Estimates, from a fitted model

# ML-estimated effective mass of electrons [m₀]; ML-estimated enthalpy of formation from the elements [eV per atom]; ML-estimated static permittivity
KBiTe2: 0.150 -0.61 34.0
Cu1.96Se0.5S0.5: 0.250 -0.23 13.7
AlInN2: 0.234 -0.83 10.2
Cu2PtS3: 0.498 -0.31 13.5
La0.05Bi0.95I: 0.253 -0.41 26.8
Co2MoSeO7: 8.4 -1.44 9.5
BiAs3P4: 0.224 -0.04 28.5
Ag3Te4Nb: 1.26 -0.26 7.7